Estimated by a model fitted to DFT

Compound  System  Theory  Remark  Transition level above valence band (+2/0) [eV]
monoclinic HfO₂  defect pair of lithium in an interstitial position and copper in an interstitial position  surrogate DFT-HSE06  shallow levels aren't counted  4.52